Machine-learning estimates for possibly hypothetical materials (not first-principles results).

## IrReTi3 (01-12) (space group R-3m, #166)
ML-r2SCAN results
surface energy σ: 2.69 J/m²

## Ti6CN5 (131) (space group C2/m, #12)
ML-r2SCAN results
surface energy σ: 1.59 J/m²

## CeTe3O8 (space group Pbam, #55)
ML-r2SCAN results
isotopically pure average lattice thermal conductivity at 300 K (r2SCAN, BTE): 1.89 W/(m·K)

## Rb2MgOF2 (space group Immm), (001) surface
ML-r2SCAN results
ionisation energy: 2.47 eV

## Sn4HgB3Ir8Pb2 (space group P4/mmm)
ML-r2SCAN results
predicted energy band gap: 0.00 eV

## amorphous Si44Al24B16Se16 oxide
ML-r²SCAN+rVV10 results
remark: a learned potential made the glass
per-atom formation energy: -2.68 eV/atom

## IrGdO3 (space group Imma, #74)
ML-r2SCAN results
remark: without LO-TO splitting
top zone-centre optical mode: 663 cm⁻¹

## Mn2GeTa6O18 (space group C2/m)
ML-r²SCAN+U results
formation energy from the elements: -2.84 eV/atom